Neural-network predictions for real and hypothetical materials (not calculations).

1. film of Mg (0001) on SnO$_2$ (101): ML-r²SCAN+rVV10 (remark: this method failed a lab check) work of separation 3.24 J/m²